Machine-learning estimates, not calculations

A defect pair of I replacing Se and a vacancy on the Se sublattice in ZnSe was studied in ML-estimated HSE06 hybrid DFT (remark: shallow levels aren't counted), where its (+3/+1) CTL above the VBM equals 0.98 eV.
A defect pair of Se replacing O and an interstitial Fe atom in baddeleyite (ZrO₂) was studied in ML-estimated HSE06 hybrid DFT (remark: shallow levels aren't counted), where its (0/-1) CTL above the VBM equals 4.94 eV.
Within surrogate HSE06 hybrid DFT, a defect pair of C replacing N and Na replacing Ga in GaN (remark: shallow levels aren't counted) is found to have a (+4/+3) CTL above the VBM of 0.33 eV.
Se on O's site next to Zr on Si's site in HfSiO4 (I41/amd) was studied in ML-predicted HSE06 hybrid DFT (remark: shallow levels aren't counted), where its (+4/+2) CTL above the VBM equals 0.69 eV.
A defect pair of an interstitial H atom and an interstitial Li atom in monoclinic HfO₂ (P2₁/c, no. 14) was studied in ML-estimated HSE06 hybrid DFT (remark: shallow levels aren't counted), where its (0/-2) CTL above the VBM equals 5.69 eV.
C on N's site next to N on Al's site in wurtzite AlN (P63mc) was studied in ML-estimated HSE06 hybrid DFT (remark: shallow levels aren't counted), where its (0/-1) CTL above the VBM equals 3.07 eV.
Ag on In's site next to interstitial Li in bixbyite In2O3 (Ia-3) was studied in ML-estimated HSE06 hybrid DFT (remark: shallow levels aren't counted), where its (0/-1) CTL above the VBM equals 0.96 eV.
In on La's site next to Sr on Al's site in rhombohedral LaAlO3 (R-3c) was studied in ML-estimated HSE06 hybrid DFT (remark: shallow levels aren't counted), where its (+3/+2) CTL above the VBM equals 0.05 eV.
Within surrogate HSE06 hybrid DFT, a defect pair of Be replacing Si and Co replacing C in 4H-SiC (remark: shallow levels aren't counted) is found to have a (-1/-2) CTL above the VBM of 2.67 eV.
A defect pair of an interstitial Cu atom and an interstitial Na atom in Si was studied in surrogate HSE06 hybrid DFT (remark: shallow levels aren't counted), where its (+2/+1) CTL above the VBM equals 0.63 eV.
Within surrogate HSE06 hybrid DFT, a defect pair of a Ga-on-Sb antisite and an interstitial F atom in GaSb (remark: shallow levels aren't counted) is found to have a (+1/0) CTL above the VBM of 0.02 eV.
A defect pair of Zn replacing Si and an interstitial H atom in quartz (SiO₂) (P3₂21, no. 154) was studied in ML-HSE06 hybrid DFT (remark: shallow levels aren't counted), where its (-1/-3) CTL above the VBM equals 7.5 eV.
Within estimated HSE06 hybrid DFT, a defect pair of Mo replacing Ga and Re replacing Ga in β-Ga₂O₃ (C2/m, no. 12) (remark: shallow levels aren't counted) is found to have a (+3/+2) CTL above the VBM of 2.04 eV.
A defect pair of Li replacing Ga and W replacing In in InGaZnO₄ (P2/m, no. 10) (chemically ordered alloy) was studied in estimated HSE06 hybrid DFT (remark: shallow levels aren't counted), where its (+2/+1) CTL above the VBM equals 0.22 eV.
Within ML-predicted HSE06 hybrid DFT, Li on W's site next to O on Se's site in 2H-WSe2 (P63/mmc) (remark: shallow levels aren't counted) is found to have a (-2/-3) CTL above the VBM of 1.14 eV.
Within ML-estimated HSE06 hybrid DFT, a defect pair of N replacing O and Y replacing Zr in ordered Hf₀.₅Zr₀.₅O₂ (Pc, no. 7) (chemically ordered alloy) (remark: shallow levels aren't counted) is found to have a (+3/+2) CTL above the VBM of 1.31 eV.
As on Zn's site next to Fe on Zn's site in wurtzite ZnO (P63mc) was studied in ML-predicted HSE06 hybrid DFT (remark: shallow levels aren't counted), where its (+2/+1) CTL above the VBM equals 1.46 eV.
A defect pair of substitutional Al and substitutional Zn in Ge was studied in ML-HSE06 hybrid DFT (remark: shallow levels aren't counted), where its (-2/-3) CTL above the VBM equals 0.52 eV.
A defect pair of In replacing La and P replacing La in hexagonal La₂O₃ was studied in estimated HSE06 hybrid DFT (remark: shallow levels aren't counted), where its (+2/0) CTL above the VBM equals 3.82 eV.
Within ML-predicted HSE06 hybrid DFT, Mn on Al's site next to interstitial Mn in θ-Al2O3 (C2/m) (remark: shallow levels aren't counted) is found to have a (+2/+1) CTL above the VBM of 2.13 eV.
Within estimated HSE06 hybrid DFT, a defect pair of Be replacing Si and Mg replacing Si in ZrSiO₄ (I4₁/amd, no. 141) (remark: shallow levels aren't counted) is found to have a (-2/-3) CTL above the VBM of 2.35 eV.
A defect pair of F replacing N and Sr replacing Si in Si₂N₂O (Cmc2₁, no. 36) was studied in estimated HSE06 hybrid DFT (remark: shallow levels aren't counted), where its (-2/-4) CTL above the VBM equals 6.4 eV.
Within ML-estimated HSE06 hybrid DFT, a defect pair of B replacing Si and Fe replacing Si in beta-Si₃N₄ (P6₃/m, no. 176) (remark: shallow levels aren't counted) is found to have a (-2/-3) CTL above the VBM of 4.52 eV.
Within ML-predicted HSE06 hybrid DFT, a defect pair of O replacing N and an interstitial vanadium atom in c-BN (remark: shallow levels aren't counted) is found to have a (0/-2) CTL above the VBM of 5.58 eV.
Within estimated HSE06 hybrid DFT, a defect pair of substitutional Au and substitutional Ge in cubic diamond (C) (remark: shallow levels aren't counted) is found to have a (-1/-2) CTL above the VBM of 4.99 eV.
Within surrogate HSE06 hybrid DFT, Na on Sn's site next to interstitial H in rutile SnO2 (P42/mnm) (remark: shallow levels aren't counted) is found to have a (+2/+1) CTL above the VBM of 0.07 eV.
Ag on Al's site next to Sc on Al's site in zinc-blende AlAs (F-43m) was studied in ML-predicted HSE06 hybrid DFT (remark: shallow levels aren't counted), where its (+1/0) CTL above the VBM equals 0.11 eV.
Cd on In's site next to Na on In's site in zinc-blende InP (F-43m) was studied in ML-estimated HSE06 hybrid DFT (remark: shallow levels aren't counted), where its (0/-1) CTL above the VBM equals 0.2 eV.
A defect pair of Br replacing O and In replacing Sc in cubic Sc₂O₃ (Ia3̄, no. 206) was studied in estimated HSE06 hybrid DFT (remark: shallow levels aren't counted), where its (+3/+1) CTL above the VBM equals 0.34 eV.
Within surrogate HSE06 hybrid DFT, a defect pair of Al replacing Mo and Ga replacing Mo in 2H-MoS₂ (P6₃/mmc, no. 194) (remark: shallow levels aren't counted) is found to have a (-2/-3) CTL above the VBM of 0.95 eV.
Within ML-HSE06 hybrid DFT, a defect pair of Cu replacing Ti and an interstitial Be atom in rutile (TiO₂) (remark: shallow levels aren't counted) is found to have a (+3/+2) CTL above the VBM of 0.13 eV.
Within ML-estimated HSE06 hybrid DFT, a defect pair of Ni replacing Mg and an interstitial Be atom in MgO (remark: shallow levels aren't counted) is found to have a (0/-1) CTL above the VBM of 6.1 eV.